Surrogate-model predictions

## monoclinic HfO2, nearest-neighbour configuration of the Cu_Hf substitutional defect and a single Ta atom replacing Hf
ML-HSE06 results
association energy for Cu_Hf(-1) + Ta_Hf(+1) → Cu_Hf–Ta_Hf(0): 0.47 eV